Output of a DFT surrogate for materials that may not exist.

Sr3Se2O [P-3m1] was studied in ML-r2SCAN and r2SCAN+rVV10, where its total (electronic + ionic) dielectric constant equals 12.0.
A missing F atom in GdB2O4F [P21/c] was studied in ML-HSE (remark: further charges may be stable), where its (+1/0) donor level above the valence band equals 5.37 eV.
NaP4N7 [C2/c] was studied in ML-r²SCAN, where its high-frequency dielectric constant ε∞ (r2SCAN) equals 3.83.
Within ML-r²SCAN, MgGa2HfO6 [Fmm2] is found to have a hole effective mass of 2.71 m₀.
MgPdTeO6 [P312] was studied in ML-r2SCAN+U, where its predicted electronic band gap equals 2.14 eV.
Within ML-r²SCAN, ZrGa2 on ZnO(10-10) is found to have an interfacial energy γ of -0.70 J m-2.
Within ML-r2SCAN with HSE06 band edges, Si (110) with a MnCoSi overlayer (remark: this method failed a lab check) is found to have a Schottky barrier to the conduction band of 0.43 eV.
the SiSn (6.25% Sn)/GeSn (6.25% Sn) heterojunction on Si(110) was studied in ML-HSE06+SOC (remark: this method failed a lab check), where its VBM of the first layer relative to the second layer equals -0.95 eV.
Within ML-r²SCAN, Ca5Cu3Si7RhAu [P-4m2] is found to have a shear modulus of elasticity of 43.7 GPa.
Within ML-HSE, SiTeO5 [Pmn21] is found to have a predicted electronic band gap of 3.79 eV.
Within ML-r2SCAN with HSE06's shift, amorphous Al0.97Ba0.03O1.21N0.18 (remark: a learned potential made the glass; this method failed a lab check) is found to have a predicted Tauc optical gap of 5.03 eV.
amorphous Al2O3-HfO2-SiO2-La2O3 (molar ratio 30.7:58.7:8:2.7) was studied in ML-r2SCAN+rVV10 (remark: a learned potential made the glass), where its ρ equals 6.44 g/cm³.